Surrogate-model predictions

When NaF(100) on RbLaO2(10-14) is calculated with surrogate r2SCAN+rVV10, the interface separation energy is 0.42 J/m2. When hexagonal Co(0001) on ZnAl2Se4(100) is calculated with surrogate r2SCAN+rVV10 (remark: this method failed a lab check: work of separation), the interface separation energy is 1.25 J/m2. When NbB2(10-11) on TiSi2(001) (Cmcm) is calculated with surrogate r2SCAN+rVV10, the interface separation energy is 2.59 J/m2. When Fd-3m LuIr2(100) on F-43m InP(100) is calculated with surrogate r2SCAN+rVV10 (remark: this method failed a lab check: work of separation), the interface separation energy is 3.25 J/m2. When LiZn(110) on Y3TaO7(100) is calculated with surrogate r2SCAN+rVV10 (remark: this method failed a lab check: work of separation), the interface separation energy is 1.42 J/m2. We ran surrogate r2SCAN+rVV10 on La(001) on Y-ended YB2(11−21) (aluminium diboride structure) (remark: this method has passed no lab check, and failed one on pairs that react) and found that its work of interfacial separation per unit area is 1.72 J/m2. When body-centered cubic W(110) on MgSiN2(010) is calculated with surrogate r2SCAN+rVV10 (remark: this method failed a lab check: work of separation), the interface separation energy is 2.56 J/m2. We ran surrogate r2SCAN+rVV10 on P63/mmc Zn(0001) on Pm-3m HoRh(111) and found that its interface separation energy is 2.77 J/m2. We ran surrogate r2SCAN+rVV10 on P3121 Te(10-10) on R-3 Ba2BiSbO6(10-14) and found that its interface separation energy is 0.34 J/m2. We ran surrogate r2SCAN+rVV10 on Ag2F(10-10) on Co2MnSn(100) and found that its interface separation energy is 2.61 J/m2. When Fd-3m YNi2(100) on R-3 CaMgC2O6(10-14) is calculated with surrogate r2SCAN+rVV10 (remark: this method failed a lab check: work of separation), the interface separation energy is 0.91 J/m2. When HfSiS(001) on HfH2(101) is calculated with surrogate r2SCAN+rVV10, the interface separation energy is 1.07 J/m2.